## Mg6Nb5Cr3InRu3 (P4/mmm)
ML-DFT (r2SCAN) results
cohesive energy with spin-orbit coupling: 4.1 eV/atom